Estimated by a model fitted to DFT

ML-r²SCAN+rVV10 gives Pn-3m Cu2O(111) on Fm-3m SrSe(100) a work of separation of 1.11 J m⁻². ML-r²SCAN+rVV10 predicts that a film of BN(0001) (P6₃/mmc) on SrS(100) (Fm3̄m) has a work of separation of 0.34 J m⁻².